Estimates, from a fitted model

# ML-estimated high-frequency dielectric constant; ML-estimated highest zone-centre phonon frequency [wavenumbers]; ML-estimated Hill shear modulus [gigapascals]
ScInO<sub>3</sub> (R-3c): 4.1 650 77
Rb<sub>3</sub>Sc<sub>3</sub>SnAs<sub>2</sub>S<sub>12</sub>: 5.0 435 15
Mg<sub>0.91</sub>Zn<sub>0.09</sub>O: 3.1 584 120
Ge<sub>2</sub>Sb<sub>2</sub>Te<sub>4</sub>S: 32 231 20
BiZnS<sub>3</sub>: 9 353 21
Sr2P2Te2O11: 3.2 1045 31
Mn<sub>0.25</sub>Ti<sub>0.75</sub>O<sub>2</sub>: 6.5 793 100
Ag<sub>0.8544</sub>Rb<sub>0.0356</sub>Si<sub>2.6</sub>P<sub>2.5</sub>: 11 555 33